Estimates, from a fitted model

In YB2CRh2 the ML-estimated stiffness coefficient C33 is 304 GPa at room temperature.

Among its properties, GdGePt2 (Fm-3m) has an ML-estimated lattice constant a of 7.26 angstroms.

At room temperature the ML-estimated refractive index of K3Ho2In3O9 is approximately 1.91.

The ML-estimated Debye temperature of ZnGeP1.99As0.01 is usually quoted as 424 kelvin.